# Predictions of a model fitted to DFT for materials that may not exist (not calculations)

Zn2HfGa [Fm-3m], (100) surface
functional: ML-DFT (r2SCAN)
adsorption energy of O by r2SCAN: -1.88 eV

Fe2Pd7Pt(11-1) [No. 5]
functional: ML-RPBE
adsorption energy of H by RPBE: -0.35 eV

PdSn3(210) [No. 62]
functional: ML-RPBE
adsorption energy of N by RPBE: 1.31 eV

CoNaNi4O6(131) [No. 12]
functional: ML-RPBE
adsorption energy of H by RPBE: -0.38 eV

CrSi2 (chromium disilicide) [No. 181], (0001) surface plane
functional: ML-BEEF-vdW, on RPBE's structures
adsorption energy of H by BEEF-vdW: -0.10 eV

Fr2MnCl4 [I4/mmm], (001) surface
functional: an ML model of the study of adsorption in HSE06+D4 (starting from r2SCAN's structures)
adsorption energy of CO by HSE06+D4: -0.13 eV

AlAu4Mn2(103) [No. 139]
functional: ML-DFT (r2SCAN)
adsorption energy of H by r2SCAN: -0.12 eV

Ga3O6Rh(100) [No. 11]
functional: an ML model of the study of adsorption in HSE06+D4 (starting from r2SCAN's structures)
adsorption energy of NH3 by HSE06+D4: -1.39 eV

Co2Ir5Ga4Sb4 [C2/m], (010) surface
functional: an ML model of the study of adsorption in HSE06 (starting from r2SCAN+rVV10's structures)
adsorption energy of O by HSE06: 0.78 eV

Al2MnSn(100) [No. 136]
functional: ML-RPBE
adsorption energy of O by RPBE: -1.38 eV

AuNi(001) [No. 123]
functional: ML-RPBE
adsorption energy of H by RPBE: -0.06 eV

Li2Ga3Sb [R-3m], (110) surface
functional: ML-RPBE
adsorption energy of H by RPBE: 0.15 eV

LaCu2SbAs [P4/nmm], (101) surface
functional: ML-RPBE
adsorption energy of H by RPBE: -0.17 eV

CrGe3Ta3(20-1) [No. 12]
functional: an ML model of the study of adsorption in HSE06 (starting from r2SCAN's structures)
adsorption energy of H by HSE06: -0.89 eV

Ag2Te2Tl(011) [No. 2]
functional: ML-DFT (r2SCAN)
adsorption energy of HCOO by r2SCAN: -0.52 eV

Hf5N4Sc(010) [No. 12]
functional: an ML model of the study of adsorption in HSE06+D4 (starting from r2SCAN's structures)
adsorption energy of OH by HSE06+D4: -2.60 eV

IrNi3Si8(110) [No. 221]
functional: ML-RPBE
adsorption energy of H by RPBE: -0.05 eV

BaMg6Al2 [P4/mmm], (100) surface
functional: ML-RPBE
adsorption energy of O by RPBE: -2.08 eV

Fe6Ga2Hf2Si4W3(11-1) [No. 8]
functional: ML-RPBE
adsorption energy of N by RPBE: -1.45 eV

Co2Li(110) [No. 227]
functional: an ML model of the study of adsorption in HSE06 (starting from r2SCAN's structures)
adsorption energy of F by HSE06: -1.70 eV

Al2Mn14Pd4Pt5Ti6(11-22) [No. 193]
functional: ML-RPBE
adsorption energy of HCOO by RPBE: -2.59 eV

Ir2Be2Zn [I4/mmm], (110) surface
functional: ML-RPBE
adsorption energy of N by RPBE: -0.29 eV

TiS (titanium monosulfide) [No. 164], (0001) surface plane
functional: ML-DFT (r2SCAN)
adsorption energy of H by r2SCAN: -0.83 eV

O12TiV7(010) [No. 1]
functional: an ML model of the study of adsorption in HSE06+D4 (starting from r2SCAN's structures)
adsorption energy of O by HSE06+D4: -0.75 eV